Approximate values: calculated results with some random noise added.

Entry for As substituting for N at the Al0.25Ga0.75N/GaN(0001) heterointerface (0.71×10¹⁴/cm²): approximate r²SCAN interface segregation energy with respect to a bulk-like site in Al0.25Ga0.75N = -0.33 eV.
The short answer is that the approximate r2SCAN+rVV10 with HSE06 band edges VBO (film − the substrate) for the CdTe(100)/LiCoO2(10-14) interface is about 1.4 eV.
Note on a Sb vacancy neighboring Zn substituting for Ga (V_Sb–Zn_Ga) in gallium(III) antimonide-I (remark: v_Sb can rearrange into a lower defect): association energy for Zn_Ga′ + V_Sb^• + 2 h⁺ ⇌ (Zn_Ga-V_Sb)^•• (energy released on pairing) with approximate HSE06 is 0.86 eV.
At the approximate HSE06 level, the association energy for Fermi energy at the conduction band edge (energy released on pairing) for a vacancy of Ge next to interstitial F in zinc-blende SiGe (F-43m, an ordered alloy) (remark: v_Ge–F_i can rearrange into a lower defect; v_Ge(-3) can rearrange into a lower defect; F_i can rearrange into a lower defect) is 1.82 eV.
If approximate HSE06 is used for diffusion of Ge-site Si via Ge vacancies in rutile germanium(IV) oxide (charge state -4), the resulting migration barrier Em in the [0 0 1] direction is about 2.72 eV.
The entry for an In vacancy neighboring Al substituting for Zn (V_In–Al_Zn) in InGaZnO4 (indium gallium zinc oxide) (No. 10, atomically ordered alloy) (remark: Al_Zn–v_In can rearrange into a lower defect) records the approximate r²SCAN E(d = 4.85 Å) − E(nearest pair) for q = -2 (lowest found) as 0.03 eV.
The entry for N substituting for O neighboring F substituting for O (N_O–F_O) in rutile tin(IV) oxide (No. 136) records the approximate r²SCAN trap level Et − Ev (1+/0) as 0.7 eV.
For reference, the approximate HSE06 with spin–orbit coupling VBO (first layer − the second layer) for In0.375Ga0.625P/In0.75Al0.25P grown on GaAs(001) is 0.11 eV.
For S substituting for N at the AlN/GaN(0001) heterointerface (2.85×10¹⁴/cm²), approximate r²SCAN gives the interface segregation energy with respect to a bulk-like site in GaN as 0.02 eV.
